Estimated by a model fitted to DFT

Calculations on cubic KCl (100) on an orthorhombic SrIn2O4 (001) substrate with ML-estimated r²SCAN+rVV10 yield a work of separation W_sep of 0.58 J/m^2.
Calculations on tetragonal CuInS2 (101) on a trigonal MgBr2 (0001) substrate with ML-estimated r²SCAN+rVV10 yield a work of separation W_sep of 0.17 J/m^2.
Calculations on hexagonal WS2 (0001) on a trigonal Tm2O2S (0001) substrate with ML-estimated r²SCAN+rVV10 yield a work of separation W_sep of 0.37 J/m^2.
With ML-estimated r²SCAN+rVV10, we obtain for hexagonal Co (10-11) on a hexagonal Ru (10-11) substrate a work of separation W_sep of 5.03 J/m^2.
Calculations on tetragonal CoPt (100) on an orthorhombic Gd3GaO6 (110) substrate with ML-estimated r²SCAN+rVV10 (remark: this method failed a lab check: work of separation) yield a work of separation W_sep of 1.74 J/m^2.
Calculations on the Al (111)–C-terminated W2C (110) interface with ML-estimated r²SCAN+rVV10 (remark: this method has passed no lab check, and failed one on pairs that react) yield a work of separation W_sep of 2.7 J/m^2.
Calculations on cubic TiN (100) on a tetragonal TaO2 (100) substrate with ML-estimated r²SCAN+rVV10 yield a work of separation W_sep of 1.63 J/m^2.
Calculations on cubic PrMg (100) on an orthorhombic Fe3C (110) substrate with ML-estimated r²SCAN+rVV10 yield a work of separation W_sep of 2.82 J/m^2.
Calculations on P4/nmm TaMoN(001) on I-42d AgInTe2(110) with ML-estimated r²SCAN+rVV10 (remark: this method failed a lab check: work of separation) yield a work of separation W_sep of 0.95 J/m^2.
Calculations on cubic ErMg (110) on a cubic VH2 (110) substrate with ML-estimated r²SCAN+rVV10 yield a work of separation W_sep of 2.61 J/m^2.
Calculations on rhombohedral Bi3Se4 (0001) on a monoclinic BiO2 (100) substrate with ML-estimated r²SCAN+rVV10 (remark: this method failed a lab check: work of separation) yield a work of separation W_sep of 0.23 J/m^2.
Calculations on P6/mmm ThIr5(11-21) on Fm-3m Pd(110) with ML-estimated r²SCAN+rVV10 yield a work of separation W_sep of 4.17 J/m^2.
With ML-estimated r²SCAN+rVV10, we obtain for the Sc (0001)–Sr-terminated SrHfO3 (101) interface (remark: this method failed a lab check: a work of adhesion's change between two substrates) a work of separation W_sep of 1.53 J/m^2.
Calculations on cubic Mo3Ge (100) on a cubic LaTe (100) substrate with ML-estimated r²SCAN+rVV10 yield a work of separation W_sep of 1.9 J/m^2.
Calculations on trigonal Co2AlSi2 (0001) on a TiSi2 (021) [Cmcm] substrate with ML-estimated r²SCAN+rVV10 yield a work of separation W_sep of 2.79 J/m^2.
Calculations on Fm-3m GdSb(100) on Pnma NiSi(001) with ML-estimated r²SCAN+rVV10 yield a work of separation W_sep of 1.8 J/m^2.